Estimated by a model fitted to DFT

crystal	space group	system	functional	result
α-quartz SiO2	-	substitutional fluorine impurity at the oxygen site paired with a native oxygen interstitial (F_O–O_i)	ML-predicted HSE06 hybrid DFT	E_bind (F_O^• + O_i′ → (F_O–O_i)^×, positive if bound) 3.35 eV
hafnon (HfSiO4)	-	substitutional boron impurity at the silicon site paired with a vanadium interstitial defect	ML-HSE06 hybrid DFT	E_bind (B_Si′ + vanadium_i^• → (B_Si–vanadium_i)^×, positive if bound) 1.23 eV
tetragonal SrTiO3	I4/mcm	substitutional scandium impurity at the titanium site paired with a substitutional tin impurity at the titanium site (ScTi–SnTi)	ML-HSE06 hybrid DFT	E_bind (Sc_Ti′ + Sn_Ti^× → (Sc_Ti–Sn_Ti)′, positive if bound) -0.19 eV
monoclinic HfO2	P21/c	substitutional phosphorus impurity at the oxygen site paired with a substitutional strontium impurity at the hafnium site (PO–SrHf)	surrogate HSE06 hybrid DFT	E_bind (neutral defects, positive if bound) 4.2 eV